# Approximate values from a learned model for real and hypothetical materials

orthorhombic As₂O₅ (101)/SiC (100) (F4̄3m) was studied in ML-r²SCAN+rVV10 with HSE06 band edges, where its valence band offset Ev(As₂O₅) − Ev(SiC) equals -2.1 eV.
rhombohedral cesium lanthanum selenide CsLaSe₂ (R3̄m) was studied in ML-r2SCAN, where its hole effective mass mh* equals 1.2 m_e.
Within ML-HSE06, orthorhombic calcium magnesium beryllium nitride Ca₇MgBeN₆ (Aea2) is found to have a predicted band gap Eg of 2.0 eV.
Within ML-r²SCAN+rVV10, Ti (0001)/Si-ended RuSi (111) (remark: this method failed a lab check) is found to have a separation work of 4.5 J m⁻².
monoclinic titanium iron boride TiFe₄B₁₀ (C2/m) was studied in ML-r2SCAN, where its ΔEf equals -0.3 eV atom⁻¹.
Within ML-r²SCAN+rVV10, a (130) slab of monoclinic potassium silver gallium selenide KAg₃Ga₄Se₆ (C2/m) is found to have a surface energy of 0.5 J m⁻².
Within ML-HSE06, trigonal sodium neodymium fluoride NaNdF₄ (P3) (remark: 4f levels left out) is found to have a predicted band gap Eg of 9.7 eV.
MoPt2Cu (P4/mbm) was studied in ML-HSE06, where its predicted band gap Eg equals 0.0 eV.
the Tm–ZnO (101̄0) interface was studied in ML-r2SCAN, where its interfacial energy σ equals -7.1 J m⁻².
Within ML-r²SCAN with HSE06 band edges, K_Ba in monoclinic barium gallium oxide Ba₄Ga₂O₇ (P2₁/c) (remark: further charges may be stable) is found to have an acceptor ionization energy (-1/0) of 1.0 eV.
fluorine in silver at 600 K was studied in ML-r2SCAN, where its intergranular segregation free energy equals -0.6 eV.
triclinic ordered Ti₃Sn₂W₁.₅Mo₀.₅O₁₆ (P1) was studied in ML-r2SCAN, where its shear modulus G equals 64 GPa.